Estimates for ideal, clean interfaces

At the estimated r²SCAN+rVV10 level, V2GaC(0001) [P6_3/mmc] grown on CsO(010) [Immm] (remark: this method failed a lab check: work of separation) shows a work of interfacial separation of 2.07 J/m2.
According to estimated r²SCAN+rVV10, K2Te(111) [Fm-3m] grown on Ge(110) [Fd-3m] has a work of interfacial separation of 0.34 J/m2.
At the estimated r²SCAN+rVV10 level, HoRh(110) [Pm-3m] grown on Co2Si(101) [Pnma] shows a work of interfacial separation of 3.65 J/m2.
According to estimated r²SCAN+rVV10, P21/m MoTe2(001) on F-43m GaSb(110) (remark: this method failed a lab check: work of separation) has a work of interfacial separation of 0.21 J/m2.
According to estimated r²SCAN+rVV10, the interface between AgMg(110) and Al2SiO5(001) (remark: this method failed a lab check: a work of adhesion's change between two substrates) has a work of separation (WoS) of 1.08 J/m2.
According to estimated r²SCAN+rVV10, Ti(0001) [P6_3/mmc] grown on InTe(111) [Fm-3m] has a work of interfacial separation of 2.48 J/m2.
At the estimated r²SCAN+rVV10 level, Ir2P(110) [Fm-3m] grown on Nb3Al2C(110) [P4_132] shows a work of interfacial separation of 4.52 J/m2.
According to estimated r²SCAN+rVV10, Fdd2 Au2O3(110) on P4mm PbTiO3(100) has a work of interfacial separation of 2.09 J/m2.